Learned estimates of DFT results for materials that may not exist (not calculations)

| Compound | Symmetry | Case | Functional | Remark | Result |
|---|---|---|---|---|---|
| ZnS₀.₁₂₅Se₀.₃₇₅Te₀.₅–germanium heterointerface on a (001) GaAs substrate | - | - | ML-HSE06 + spin-orbit coupling | this method failed a lab check | hole barrier from the first layer into the second -0.84 eV |
| AgCoSc₂ | P4/mmm | - | ML-r²SCAN | - | plasma frequency 4.51 eV |
| Li3BO3 | P21/c | N on O's site, in the growth that favours it most | ML-r2SCAN with HSE06 band edges | further charges may be stable | formation energy with Fermi level in mid gap 1.66 eV |
| Sn₃Bi₄Se | C2/m | - | ML-r2SCAN+rVV10, from the Fermi surface | - | mean plasma frequency 6.57 eV |